Values estimated by a neural network for possibly hypothetical materials.

crystal & space group & case & theory & remark & result \\
\hline
Ag2PbPuS4 & No. 10 & - & ML-HSE06 & - & predicted Eg 0.3 eV \\
NaPdPSe4 & I41/a & - & ML-r2SCAN & - & bulk modulus K 19 GPa \\
B–Al–La–O–N glass (36.9 at.% B, 6.3 at.% Al, 1.8 at.% La, 30.3 at.% O and 24.8 at.% N) & - & - & ML-r2SCAN & a learned potential made the glass & static dielectric constant 5.9 \\
Pnma Ni2Si(101) on P63/mmc Ta2GaC(0001) & - & - & ML-r2SCAN+rVV10 & this method failed a lab check & W_sep 5.0 J m⁻² \\
Ir(110)/monolayer phosphorene contact & - & - & ML-r2SCAN+rVV10 & - & unrelaxed work of adhesion 5.1 J m⁻² \\
BaMo(PS4)2 & No. 2 & migration of the barium vacancy, ion charge: 2, path: the easiest & ML-r2SCAN+U on a learned potential's paths & - & diffusion barrier 1.2 eV \\
1T-TaS2/monolayer WSi2N4 contact & - & - & ML-r2SCAN+rVV10 with HSE06 band edges & this method failed a lab check & barrier height ΦBn 2.2 eV \\
HfCO4 & No. 4 & - & ML-HSE06 & - & high-frequency relative permittivity 3.3 \\